Surrogate-model predictions

ML-estimated HSE run on beta-gallia in C2/m, defect pair of iodine at the oxygen position and chromium in an interstitial position finished: binding energy of the complex for (I_O-Cr_i)[+2] from I_O[+1] + Cr_i[+1] (energy released on pairing) = -0.35 eV
estimated HSE run on 2H-aluminium nitride, defect pair of bromine at the nitrogen position and carbon in an interstitial position finished: binding energy of the complex for neutral pair from neutral constituents (energy released on pairing) = 4.3 eV
estimated HSE run on baddeleyite-type hafnium dioxide, defect pair of tin at the hafnium position and chromium in an interstitial position finished: binding energy of the complex for neutral pair from neutral constituents (energy released on pairing) = 0.34 eV
ML-r²SCAN run on α-quartz silicon(IV) oxide, interstitial zinc (Zn_i) diffusion, +1 charge state finished: migration barrier = 0.08 eV
estimated HSE run on monoclinic zirconium oxide, defect pair of beryllium at the zirconium position and germanium at the zirconium position (remark: shallow levels aren't counted) finished: (-2/-4) charge transition level above the VBM = 4.01 eV
ML-predicted HSE run on c-elemental silicon, defect pair of substitutional selenium and lithium in an interstitial position finished: binding energy of the complex for (Se_Si-Li_i)[0] from Se_Si[0] + Li_i[+1] + e⁻ (energy released on pairing) = 0.54 eV
ML-HSE run on wurtzite gallium mononitride in P6_3mc, defect pair of beryllium at the gallium position and sodium at the gallium position (remark: shallow levels aren't counted) finished: (0/-1) charge transition level above the VBM = 0.95 eV